Formula, Space group, Case, Functional, Remark, Result
InₓAl₁₋ₓAs (x = 0.25)/InₓAl₁₋ₓP (x = 0.8125) on a (110) ZnS₀.₅Te₀.₅ substrate, -, -, ML-HSE06+SOC, this method failed a lab check, valence band lineup (In₀.₂₅Al₀.₇₅As measured from In₀.₈₁₂₅Al₀.₁₈₇₅P) 0.14 eV
TbMn6Ge6, P6/mmm, -, ML-r2SCAN, -, enthalpy of formation -0.28 eV per atom
Zr2Ga on AlGaAs2(110), -, -, ML-r2SCAN, -, specific interfacial energy 0.16 J m-2
(0001) Sc₄O₃ surface, "R3̄m, #166", -, ML-r2SCAN, -, WF 4.01 eV
R3m GeTe (112̄0)/Pm3̄m BaSnO₃ (110) interface, -, -, ML-r2SCAN+rVV10 with HSE06 band edges, -, valence band lineup (GeTe measured from BaSnO₃) 3.12 eV
Cu(111) on Ga2O3(100) (β-gallia structure), -, -, ML-r2SCAN+rVV10 with HSE06 band edges, -, Schottky barrier height for electrons 0.60 eV
FeAsTe, "P622, #177", -, "ML-r2SCAN+rVV10, quasi-harmonic to first order", -, direction-averaged linear expansion coefficient α_L(300 K) computed with the r2SCAN functional 9.8 ×10⁻⁶ K⁻¹
(116) Na₂Y₂Hg₃ surface, "I4/mmm, #139", -, ML-r2SCAN+rVV10, -, surface energy per unit area 0.73 J m-2
Pb (001)/Li₂O (111) (antifluorite structure) interface, -, -, ML-r2SCAN+rVV10 with HSE06 band edges, -, Schottky barrier height for electrons 5.10 eV
titanium, "P6/mmm, #191", dilute Pt solute, ML-r2SCAN, -, heat of solution ΔH_sol from the pure element -1.81 eV
In₄Hf₃O₁₂, "P1, #1", tungsten substitutional on hafnium (W_Hf), ML-r2SCAN with HSE06 band edges, further charges may be stable, (+/0) donor level above the valence band 3.61 eV
Ag₃B₆S₁₀Cl, "Pnma, #62", -, ML-r2SCAN, -, hole effective mass m_h* 2.64 m0